Neural-network predictions for possibly hypothetical materials (not calculations):

formula, symmetry, theory, result
(0001)-oriented HfTbN2 surface, No. 166, ML-r2SCAN, workfunction 3.48 eV
ZnPt3Y2, No. 166, ML-r2SCAN, modulus of rigidity 60 GPa